Approximate values from a learned model.

alpha-gadolinium pyrosilicate by ML-r2SCAN => distance to the next conduction band of its spin 0.01 eV
CsRbMn2Tl2Cl8 (space group Cc) by ML-r2SCAN+U+rVV10 => distance to the next conduction band of its spin 0.02 eV
Rb4PuSe4 (space group C2/m) by ML-r2SCAN+rVV10 => distance to the next conduction band of its spin 0.04 eV
Al2VIn7Cl29 (space group I41md) by ML-r2SCAN+U+rVV10 => distance to the next conduction band of its spin 0.28 eV
Mo7FeMn8La2Ca14O48 (space group P-1) by ML-r2SCAN+U => distance to the next conduction band of its spin 0.03 eV
MoAs4O12 (space group P-1) by ML-r2SCAN+U => distance to the next conduction band of its spin 0.36 eV
NiSi2Se5 (space group C2/c) by ML-r2SCAN => distance to the next conduction band of its spin 0.06 eV
Cu2Ba2TeO6Br2 (space group P2_1/c) by ML-r2SCAN => distance to the next conduction band of its spin 0.00 eV